Estimates, from a fitted model

Each compound, then its ML-estimated band-gap energy [eV]
Al0.94Ga0.06As0.56P0.44: 2.18
LuCaO2Br: 5.67
Rb0.6Cs0.4Ag3Se2 (C2/m): 0.91
MoSe0.85S1.15: 1.74
NdYSe2O: 2.04
La(AlS2)3: 3.21
CrAg(IS3)2: 1.24
ILa2O2: 2.30
As0.08Sb0.92F3: 5.06
Cd2Al6Hg3S14: 3.00
Nb2Tl9ZnP3O18: 2.95
HgAg2I2S0.7O0.3: 2.06
Ag3SbSe3: 1.61
Ba2.4Sr0.6In2P4O16: 4.06
KSmSiS1.6Se2.4 (P212121): 2.82
CsGd0.5Y0.5ZnTe3: 1.91